Output of a DFT surrogate for real and hypothetical materials (not calculations)

compound & symmetry & functional & volume scaling exponent of the magnetic moment \\
\hline
tetragonal V4NiSi5 & P4/mmm, No. 123 & ML-r²SCAN & 7.24 \\
rhombohedral Ba8NiFe3 & R-3m, No. 166 & ML-r²SCAN+rVV10 & 0.08 \\
orthorhombic Hf2Ni3As3 & Pnma, No. 62 & ML-r²SCAN & 3.59 \\
monoclinic Fe(NH3)2B2O4 & C2/c, No. 15 & ML-r²SCAN+U+rVV10 & 0.01 \\
tetragonal TeRh2Cu & P4/mmm, No. 123 & ML-r²SCAN & 3.80 \\
Mn2BSi & Pm-3m & ML-r²SCAN & 2.17 \\
tetragonal Sr3La3Ni8O24 & I4/mmm, No. 139 & ML-r²SCAN & 1.34 \\
trigonal TiCr3Ge2C2 & P31m, No. 157 & ML-r²SCAN & 1.85 \\